Surrogate-model predictions

| Crystal | Symmetry | Case | Theory | Remark | Result |
|---|---|---|---|---|---|
| c-Si | - | P_Si-H_i pair | surrogate HSE06 | shallow levels aren't counted | E(+2/0) − E_VBM 0.08 eV |
| β-Ga2O3 | C2/m | nearest-neighbour pair of a single Li atom replacing Ga and a single In atom replacing Ga | estimated HSE06 | shallow levels aren't counted | +1/0 ionization level above the VBM 1.05 eV |
| bixbyite In2O3 | - | single O atom replacing In directly beside the Mo_In substitutional defect | ML-estimated HSE06 | shallow levels aren't counted | ε(+4/+3) − E_V 1.02 eV |
| Hf0.5Zr0.5O2 in hafnia's polar orthorhombic form, with Hf and Zr in alternate (001) planes | - | complex of W substituting for Hf and the Sc-on-Hf substitution at nearest-neighbour separation | surrogate HSE06 | shallow levels aren't counted | thermodynamic charge transition level (-4/-5) from the valence band 5.44 eV |
| monoclinic HfO2 | P21/c | vacant O site adjacent to a single P atom replacing Hf | surrogate HSE06 | shallow levels aren't counted | energy of the +3/+1 transition above the valence band top 3.41 eV |
| θ-Al2O3 | - | Sr on Al's site next to Y on Al's site | surrogate HSE06 | shallow levels aren't counted | +2/+1 ionization level above the VBM 0.14 eV |
| wurtzite GaN | P63mc | C on N's site next to interstitial Na | ML-HSE06 | shallow levels aren't counted | +1/0 charge-state transition energy above the VBM 0.33 eV |
| sinoite (Si2N2O) | - | C on the N sublattice adjacent to Ti on the Si sublattice | ML-HSE06 | shallow levels aren't counted | energy of the -2/-3 transition above the valence band top 6.49 eV |
| zincite (ZnO) | - | selenium replacing an oxygen atom beside barium on the zinc site | estimated HSE06 | shallow levels aren't counted | +2/+1 ionization level above the VBM 0.48 eV |
| hafnon, HfSiO4 | - | V_Si defect paired with Ag substituting for Si at nearest-neighbour distance | ML-estimated HSE06 | shallow levels aren't counted | location of ε(-1/-2) above the valence band edge 2.53 eV |
| quartz-type GeO2 | - | complex of Mg occupying one Ge site and Si occupying one Ge site at nearest-neighbour separation | surrogate HSE06 | shallow levels aren't counted | thermodynamic +2/+1 level above the valence band 0.57 eV |
| germanium | - | Br on Ge's site next to interstitial Li | ML-HSE06 | shallow levels aren't counted | location of ε(+2/+1) above the valence band edge 0.33 eV |
| β-Si3N4 | - | Ag on the Si sublattice next to Y substituting for Si | estimated HSE06 | shallow levels aren't counted | ε(+1/0) − E_V 0.34 eV |
| monoclinic ZrO2 | - | complex of substitutional boron on the zirconium sublattice and a fluorine atom at an interstitial site | surrogate HSE06 | shallow levels aren't counted | position of the 0/-2 level above the VBM 1.83 eV |
| 2H-WSe2 | - | nearest-neighbour configuration of a single Na interstitial and one Re atom in place of a host W atom | ML-HSE06 | shallow levels aren't counted | +1/0 level, VBM-referenced 0.94 eV |
| h-BN | - | In_B-Si_B pair | ML-HSE06 | shallow levels aren't counted | transition level above valence band (0/-1) 3.59 eV |